All results below come from a machine-learned surrogate that estimates what the named method would give; none is a calculation or measurement. Some random noise has been added.

Estimated HSE06 puts the total binding energy (energy released on assembling the neutral cluster from isolated neutral defects) for a complex of one vacancy and three Sn and one N on adjoining lattice sites in Ge (Fd-3m) at 3.4 eV.
The estimated r2SCAN relaxed work of separation for the In(101)/MoB2(10-14) (rhombohedral MoB2 structure) interface after the addition of an amount of S equivalent to 0.40 ML (remark: not checked against measurements) is 0.7 J/m2.
Next is substitutional O on the Si site immediately neighbouring Sn occupying one Ge site in SiGe, ordered as zinc blende (the real alloy is random) (remark: all defects neutral), where estimated HSE06 puts the binding energy at 1.1 eV.
The estimated HSE06 association energy (energy released on pairing, with all species neutral) for zinc-blende ZnSe containing Sc substituting for Zn and one Na atom in an interstitial position as nearest neighbours is 0.61 eV.
The relaxed adhesion energy (work per area to split the interface, minimized over which surface keeps the impurity) for the interface between Ag(111) and C-ended WC(0001) (tungsten carbide structure) containing B at a dose of 5.9e14 cm^-2 (remark: this method has passed no lab check, and failed one on pairs that react), according to estimated r2SCAN+rVV10, is 1.7 J/m².
This section concerns one B atom in an interstitial position at the interface between amorphous In0.9P0.1O1.6 and Si(001) (remark: an idealized interface; a learned potential made the glass), whose solute segregation energy (energy with the dopant at its preferred interface site less that with it in the semiconductor) in estimated r2SCAN is -4.28 eV.
Modelling substitutional Te at the plane of contact between amorphous Sc2O3 and Si3Ge(001) (remark: an idealized interface; a learned potential made the glass) with estimated r2SCAN, one finds that the segregation energy per atom (most stable interface position minus a position inside the semiconductor) is about -1.2 eV.
The pair binding energy that estimated HSE06 assigns to a pair of adjacent defects in SiGe, ordered as zinc blende (the real alloy is random) comprising Y occupying one Si site and an extra Zr atom between lattice sites (remark: all defects neutral) is 2.3 eV.
If you need the association energy (energy released on pairing, with all species neutral) for substitutional Bi and the Be_Si substitutional defect side by side in silicon, estimated HSE06 gives 2.03 eV.
The value we adopt for the estimated r2SCAN interfacial work of separation of the In(101)/Si2N2O(010) (sinoite structure) junction incorporating Cl at 0.67 monolayer coverage (remark: not checked against measurements) is about 0.8 J/m2.
[estimated HSE06] The neutral-state binding energy for the Ta_i defect and a single Ru interstitial in adjacent positions in the germanium lattice is about 1.7 eV.
Here the interfacial segregation energy (energy at the preferred interface site, taking the semiconductor interior as zero) for Y on Si(110) with O at an interstitial site at the interface (remark: an idealized interface) is given by estimated r2SCAN as -3.47 eV.
